- orthorhombic ZnBeTe₂ (space group Pna2₁, orthorhombic), zinc interstitial (Znᵢ): ML-HSE06 (remark: further charges may be stable) trap level Et − Ev (+/0) 1.35 eV
- amorphous Si85Sc15 oxide: ML-r2SCAN (remark: a learned potential made the glass) predicted electronic band gap taking tail states into account 4.61 eV
- tetragonal Sr₃Ga₂O₆ (space group P4̄m2, tetragonal), at a temperature of 300 K: ML-r2SCAN+U κ_lat without phonon-isotope scattering 3.4 W/(m·K)
- C2/m AlNbO₄(001)/Fd3̄m C(100), lattice match 3: ML-r2SCAN+rVV10 with HSE06 band edges VBM of AlNbO₄ relative to C -2.81 eV
- tetragonal Hg₄CaSSe₄ (space group I4̄m2, tetragonal): ML-HSE06 enthalpy of formation -0.60 eV/atom
- ErPt₂ on top of AlAs(001): ML-r2SCAN interfacial energy per unit area (γ_int) 0.44 J m-2
- P63mc MgTe(10-10) on F-43m GaAs(110), fit 3: ML-r2SCAN+rVV10 (remark: this method failed a lab check) W_sep 0.42 J m-2
- Si₁₋ₓGeₓ (x = 0.59375)/Si₁₋ₓGeₓ (x = 0.21875), pseudomorphic on Si(110): ML-HSE06 + SOC (remark: this method failed a lab check) CBM of Si₀.₇₈₁₂₅Ge₀.₂₁₈₇₅ relative to Si₀.₄₀₆₂₅Ge₀.₅₉₃₇₅ -0.07 eV